A fitted model's guesses for materials that may not exist (not calculations):

an ML model of a dielectric-dependent hybrid + SOC gives La₀.₅Y₀.₅Al₀.₇₅In₀.₂₅O₃/K₀.₅Ag₀.₅TaO₃ on a (001) BaTiO₃ substrate (remark: this method failed a lab check) a conduction band step from the first layer to the second layer of -2.64 eV. ML-r2SCAN+rVV10 predicts that LaRbPo₂ (space group #166) has an average electron effective mass of 0.60 m0. ML-r2SCAN+rVV10 gives KCaPS4 (space group Pm-3m) a bulk modulus B of 30.9 GPa. ML-hybrid DFT (HSE06) gives scandium disilicate (space group #92) an estimated band gap Eg of 6.52 eV. ML-r2SCAN+rVV10 with HSE06 band edges predicts that Cr(110) on TiO2-ended SrTiO3(001) (cubic perovskite structure) has a Schottky barrier Φn of 0.00 eV. ML-r2SCAN+rVV10 gives Ba₃BN₃ (space group #63) (remark: without LO-TO splitting) a maximum zone-center phonon frequency (no LO-TO splitting) of 1520 1/cm. ML-hybrid DFT (HSE06) predicts that Ca2BiGaO6 (space group P21/c) has a clamped-ion dielectric permittivity ε(∞) of 4.39. ML-r2SCAN with HSE06 band edges predicts that a Re contact on 4H-SiC (0001̄) (remark: this method failed a lab check) has a Schottky barrier Φn of 1.20 eV. ML-r2SCAN+rVV10 predicts that HgAu₂O₄C (space group #1) has a G of 11.8 GPa. ML-DFT (r2SCAN) predicts that Ba9Ge3N10 (space group P63/m) has a bulk modulus B of 55 GPa. ML-r2SCAN+rVV10 with HSE06 band edges gives orthorhombic Mo₂C (010) deposited on cubic CaO (100) (remark: this method failed a lab check) a Schottky barrier Φn of 1.51 eV. ML-DFT (r2SCAN) gives the Na_Ga–Ga_Na double antisite in Ga₃NaSi₂N₆ (space group #157) (charge: 0) an antisite pair formation energy (nearby sites) of 3.10 eV. ML-DFT (r2SCAN) gives Ga₈B₄As₉P₃O₄₈ (space group #2) a clamped-ion dielectric permittivity ε(∞) of 3.01. ML-r2SCAN+rVV10 with HSE06 band edges predicts that tetragonal TaP (103) deposited on cubic BP (111)B, fit 2 (remark: this method failed a lab check) has a Schottky barrier Φn of 1.19 eV. ML-HSE06 + SOC predicts that InP/In0.4375Ga0.5625As on AlAs0.5625P0.4375(001) (remark: this method failed a lab check) has a valence band step from the second layer to the first layer of -0.47 eV. ML-HSE06 + SOC gives In₀.₀₆₂₅Al₀.₆₂₅Ga₀.₃₁₂₅As/Hg₀.₀₆₂₅Zn₀.₉₃₇₅Se₀.₈₇₅Te₀.₁₂₅ on a (001) GaAs substrate (remark: this method failed a lab check) a conduction band step from the first layer to the second layer of -0.40 eV. ML-DFT (r2SCAN) gives Bi5Sb2O12 (space group C2/m) a bulk modulus B of 102 GPa. ML-r2SCAN+rVV10 with HSE06 band edges predicts that R-3m AgScO2(0001) on I-42d AgAlTe2(101) has a valence band step from the substrate to the film of -0.66 eV. ML-DFT (r2SCAN) gives a (0001)-oriented surface of magnesium metasilicate (space group #148) an E_vac − E_VBM of 5.34 eV. ML-DFT (r2SCAN) gives Ba4Sr2AlGa30Ru6 (space group C2/m) an E_f of -0.41 eV atom⁻¹. ML-r2SCAN+rVV10 with HSE06 band edges predicts that the Ga (010)/In₂O₃ (112̄0) (corundum structure) interface has a Schottky barrier Φn of -0.67 eV. ML-r2SCAN+rVV10 gives the Ca (111)/Na₂O (110) (antifluorite structure) interface (remark: this method failed a lab check) an interface separation energy of 1.15 J/m². ML-DFT (r2SCAN) predicts that Al and Ga on each other's sites in Ru2Ag4Ga3Al (space group P-4m2) (charge: 0) has an antisite pair formation energy (nearby sites) of -0.14 eV. ML-DFT (r2SCAN) gives a (001)-oriented surface of Zr₂Rb₂O₅ (space group #12) an E_vac − E_VBM of 4.73 eV. ML-r2SCAN+rVV10 predicts that Ti₂YKO₆ (space group #15) has an average lattice thermal conductivity κL at 300 K without isotope scattering (Boltzmann transport equation, r2SCAN) of 3.6 W/(m K). ML-DFT (r2SCAN) gives a (100)-oriented surface of Zn₂NiTi₂Si (space group #63) a surface energy γ of 1.97 J/m². ML-DFT (r2SCAN) gives Cu₆Ga₃Nb₃Gd₂O₁₈ (space group #30) (for T = 300 K) a kL (no isotope scattering) of 2.07 W/(m K). ML-hybrid DFT (HSE06) predicts that magnesium substituting for copper in copper aluminum oxide (space group #194) (remark: further charges may be stable) has a donor level (0/+) above Ev of 2.60 eV. ML-r2SCANh predicts that Ca₃Ge₂S₇ (space group #14) (remark: without LO-TO splitting) has a maximum zone-center phonon frequency (no LO-TO splitting) of 447 1/cm. ML-r2SCAN+rVV10 with HSE06 band edges gives hydrogen in an interstitial position in Pd₃Rb₂Se₄ (space group #70) (remark: further charges may be stable) a donor level (0/+) above Ev of 0.90 eV. ML-DFT (r2SCAN) predicts that RhMgRbF₆ (space group #74) has an average electron effective mass of 2.8 m0. ML-G0W0 with spin-orbit coupling gives AuCu₃₂In₇F₄₀ (space group #1) an estimated band gap Eg of 1.43 eV.